Machine-learning estimates, not calculations

crystal & symmetry & system & functional & result \\
\hline
polar orthorhombic HfO$_{2}$ & Pca2$_{1}$, orthorhombic & nearest-neighbor Al$_{\mathrm{Hf}}$–Li$_{\mathrm{i}}$ pair & ML-HSE06 & binding energy of the complex (Al$_{\mathrm{Hf}}^{-1}$ + Li$_{\mathrm{i}}^{+1}$ -> (Al$_{\mathrm{Hf}}$–Li$_{\mathrm{i}}$)$^{0}$, positive means attraction) 0.95 eV \\
3C-SiC & - & nearest-neighbor Be$_{\mathrm{C}}$–H$_{\mathrm{i}}$ pair & estimated HSE06 & binding energy of the complex (Be$_{\mathrm{C}}^{0}$ + H$_{\mathrm{i}}^{+1}$ -> (Be$_{\mathrm{C}}$–H$_{\mathrm{i}}$)$^{+1}$, positive means attraction) 1.63 eV \\
C & Fd$\bar{3}$m, cubic & nearest-neighbor Sn$_{\mathrm{C}}$–Te$_{\mathrm{C}}$ pair & estimated HSE06 & binding energy of the complex (Sn$_{\mathrm{C}}^{0}$ + Te$_{\mathrm{C}}^{0}$ -> (Sn$_{\mathrm{C}}$–Te$_{\mathrm{C}}$)$^{0}$, positive means attraction) -1.21 eV \\
sphalerite (ZnS) & - & nearest-neighbor Ag$_{\mathrm{Zn}}$–Mn$_{\mathrm{Zn}}$ pair & surrogate HSE06 & binding energy of the complex (Ag$_{\mathrm{Zn}}^{-1}$ + Mn$_{\mathrm{Zn}}^{-1}$ -> (Ag$_{\mathrm{Zn}}$–Mn$_{\mathrm{Zn}}$)$^{-2}$, positive means attraction) -0.39 eV \\
GaSb & - & nearest-neighbor As$_{\mathrm{Sb}}$–Si$_{\mathrm{Ga}}$ pair & ML-estimated HSE06 & binding energy of the complex (neutral defects, positive means attraction) -0.04 eV \\
wurtzite ZnO & P63mc & Sc on Zn's site next to Si on O's site & ML-HSE06 & binding energy of the complex (Fermi level at the conduction band minimum, positive means attraction) 0.03 eV \\
low quartz (SiO$_{2}$) & - & nearest-neighbor Se$_{\mathrm{O}}$–V$_{\mathrm{O}}$ pair & surrogate HSE06 & binding energy of the complex (Se$_{\mathrm{O}}^{0}$ + V$_{\mathrm{O}}^{-1}$ -> (Se$_{\mathrm{O}}$–V$_{\mathrm{O}}$)$^{-1}$, positive means attraction) 1.01 eV \\
AlN & - & nearest-neighbor As$_{\mathrm{Al}}$–Ni$_{\mathrm{Al}}$ pair & ML-predicted HSE06 & binding energy of the complex (As$_{\mathrm{Al}}^{0}$ + Ni$_{\mathrm{Al}}^{-1}$ -> (As$_{\mathrm{Al}}$–Ni$_{\mathrm{Al}}$)$^{-1}$, positive means attraction) 0.33 eV \\
InGaZnO$_{4}$ & P2/m, monoclinic & nearest-neighbor Al$_{\mathrm{Zn}}$–Ga$_{\mathrm{O}}$ pair, an ordered alloy & ML-HSE06 & binding energy of the complex (Al$_{\mathrm{Zn}}^{+1}$ + Ga$_{\mathrm{O}}^{0}$ -> (Al$_{\mathrm{Zn}}$–Ga$_{\mathrm{O}}$)$^{+1}$, positive means attraction) 0.24 eV \\
anatase (TiO$_{2}$) & - & nearest-neighbor Mo$_{\mathrm{Ti}}$–Si$_{\mathrm{Ti}}$ pair & ML-estimated HSE06 & binding energy of the complex (Mo$_{\mathrm{Ti}}^{0}$ + Si$_{\mathrm{Ti}}^{0}$ -> (Mo$_{\mathrm{Ti}}$–Si$_{\mathrm{Ti}}$)$^{0}$, positive means attraction) 0.02 eV \\
MgO & - & nearest-neighbor C$_{\mathrm{O}}$–Se$_{\mathrm{O}}$ pair & surrogate HSE06 & binding energy of the complex (C$_{\mathrm{O}}^{-2}$ + Se$_{\mathrm{O}}^{0}$ -> (C$_{\mathrm{O}}$–Se$_{\mathrm{O}}$)$^{-2}$, positive means attraction) 0.52 eV \\
GaN & - & nearest-neighbor Na$_{\mathrm{i}}$–O$_{\mathrm{i}}$ pair & ML-estimated HSE06 & binding energy of the complex (Na$_{\mathrm{i}}^{+1}$ + O$_{\mathrm{i}}^{0}$ -> (Na$_{\mathrm{i}}$–O$_{\mathrm{i}}$)$^{+1}$, positive means attraction) 0.51 eV \\
ZnTe & - & nearest-neighbor Mn$_{\mathrm{Zn}}$–Te$_{\mathrm{i}}$ pair & surrogate HSE06 & binding energy of the complex (neutral defects, positive means attraction) 0.53 eV \\
GaAs & - & nearest-neighbor C$_{\mathrm{As}}$–Ca$_{\mathrm{Ga}}$ pair & ML-estimated HSE06 & binding energy of the complex (C$_{\mathrm{As}}^{-1}$ + Ca$_{\mathrm{Ga}}^{-1}$ -> (C$_{\mathrm{As}}$–Ca$_{\mathrm{Ga}}$)$^{-2}$, positive means attraction) -0.04 eV \\
beta-Ga$_{2}$O$_{3}$ & C2/m, monoclinic & nearest-neighbor Hf$_{\mathrm{Ga}}$–Nb$_{\mathrm{Ga}}$ pair & ML-estimated HSE06 & binding energy of the complex (Fermi level at the conduction band minimum, positive means attraction) 0.14 eV \\
BN & F-43m & Ca on B's site next to Re on B's site & ML-predicted HSE06 & binding energy of the complex (Ca$_{\mathrm{B}}^{0}$ + Re$_{\mathrm{B}}^{+2}$ -> (Ca$_{\mathrm{B}}$–Re$_{\mathrm{B}}$)$^{+2}$, positive means attraction) 0.82 eV \\
hexagonal La$_{2}$O$_{3}$ & P$\bar{3}$m1, trigonal & nearest-neighbor Si$_{\mathrm{La}}$–Be$_{\mathrm{i}}$ pair & ML-estimated HSE06 & binding energy of the complex (Si$_{\mathrm{La}}^{+1}$ + Be$_{\mathrm{i}}^{+2}$ -> (Si$_{\mathrm{La}}$–Be$_{\mathrm{i}}$)$^{+3}$, positive means attraction) 0.61 eV \\
monoclinic ZrO$_{2}$ & - & nearest-neighbor La$_{\mathrm{Zr}}$–V$_{\mathrm{Zr}}$ pair & surrogate HSE06 & binding energy of the complex (La$_{\mathrm{Zr}}^{-1}$ + V$_{\mathrm{Zr}}^{-2}$ -> (La$_{\mathrm{Zr}}$–V$_{\mathrm{Zr}}$)$^{-3}$, positive means attraction) 0.65 eV \\
HfZrO4 & Pc & O on Zr's site next to interstitial K, an ordered alloy & surrogate HSE06 & binding energy of the complex (Fermi level at the conduction band minimum, positive means attraction) 2.18 eV \\
cubic Y$_{2}$O$_{3}$ & - & nearest-neighbor La$_{\mathrm{Y}}$–Si$_{\mathrm{Y}}$ pair & ML-HSE06 & binding energy of the complex (La$_{\mathrm{Y}}^{0}$ + Si$_{\mathrm{Y}}^{+2}$ -> (La$_{\mathrm{Y}}$–Si$_{\mathrm{Y}}$)$^{+2}$, positive means attraction) 0.29 eV \\
alpha-quartz GeO$_{2}$ & P3$_{1}$21, trigonal & nearest-neighbor Li$_{\mathrm{i}}$–Ni$_{\mathrm{i}}$ pair & ML-predicted HSE06 & binding energy of the complex (Li$_{\mathrm{i}}^{-1}$ + Ni$_{\mathrm{i}}^{0}$ -> (Li$_{\mathrm{i}}$–Ni$_{\mathrm{i}}$)$^{-1}$, positive means attraction) 0.61 eV \\
bixbyite In$_{2}$O$_{3}$ & - & nearest-neighbor Lu$_{\mathrm{In}}$–O$_{\mathrm{i}}$ pair & surrogate HSE06 & binding energy of the complex (Lu$_{\mathrm{In}}^{0}$ + O$_{\mathrm{i}}^{+1}$ -> (Lu$_{\mathrm{In}}$–O$_{\mathrm{i}}$)$^{+1}$, positive means attraction) 0.42 eV \\
Si2N2O & Cmc21 & C on O's site next to Ti on Si's site & estimated HSE06 & binding energy of the complex (C$_{\mathrm{O}}^{+1}$ + Ti$_{\mathrm{Si}}^{0}$ + h⁺ -> (C$_{\mathrm{O}}$–Ti$_{\mathrm{Si}}$)$^{+2}$, positive means attraction) 0.5 eV \\
alpha-Al$_{2}$O$_{3}$ & - & oxygen self-interstitial neighboring the vanadium interstitial & ML-predicted HSE06 & binding energy of the complex (O$_{\mathrm{i}}^{0}$ + vanadium$_{\mathrm{i}}^{+1}$ -> (O$_{\mathrm{i}}$–vanadium$_{\mathrm{i}}$)$^{+1}$, positive means attraction) 2.25 eV \\
ZrSiO4 & I41/amd & C on O's site next to F on O's site & ML-estimated HSE06 & binding energy of the complex (C$_{\mathrm{O}}^{+2}$ + F$_{\mathrm{O}}^{+1}$ -> (C$_{\mathrm{O}}$–F$_{\mathrm{O}}$)$^{+3}$, positive means attraction) -0.19 eV \\
InP & - & nearest-neighbor Sc$_{\mathrm{In}}$–Si$_{\mathrm{In}}$ pair & surrogate HSE06 & binding energy of the complex (Fermi level in the middle of the gap, positive means attraction) -0.01 eV \\
Si & - & nearest-neighbor C$_{\mathrm{Si}}$–Na$_{\mathrm{Si}}$ pair & surrogate HSE06 & binding energy of the complex (C$_{\mathrm{Si}}^{0}$ + Na$_{\mathrm{Si}}^{-1}$ -> (C$_{\mathrm{Si}}$–Na$_{\mathrm{Si}}$)$^{-1}$, positive means attraction) 1.22 eV \\
Ge & - & nearest-neighbor N$_{\mathrm{Ge}}$–Cr$_{\mathrm{i}}$ pair & surrogate HSE06 & binding energy of the complex (neutral defects, positive means attraction) 2.01 eV \\
zinc-blende GaP & F-43m & F on P's site next to N on P's site & surrogate HSE06 & binding energy of the complex (F$_{\mathrm{P}}^{-2}$ + N$_{\mathrm{P}}^{0}$ -> (F$_{\mathrm{P}}$–N$_{\mathrm{P}}$)$^{-2}$, positive means attraction) 0.46 eV \\
CdTe & - & nearest-neighbor Si$_{\mathrm{Cd}}$–Ta$_{\mathrm{Cd}}$ pair & ML-estimated HSE06 & binding energy of the complex (Si$_{\mathrm{Cd}}^{+2}$ + Ta$_{\mathrm{Cd}}^{+1}$ -> (Si$_{\mathrm{Cd}}$–Ta$_{\mathrm{Cd}}$)$^{+3}$, positive means attraction) -0.43 eV \\
hafnon (HfSiO$_{4}$) & - & nearest-neighbor Cd$_{\mathrm{Hf}}$–F$_{\mathrm{O}}$ pair & ML-estimated HSE06 & binding energy of the complex (neutral defects, positive means attraction) 6.33 eV \\
wurtzite BeO & P6$_{3}$mc, hexagonal & nearest-neighbor I$_{\mathrm{O}}$–Sc$_{\mathrm{Be}}$ pair & ML-predicted HSE06 & binding energy of the complex (Fermi level at the valence band maximum, positive means attraction) -0.95 eV \\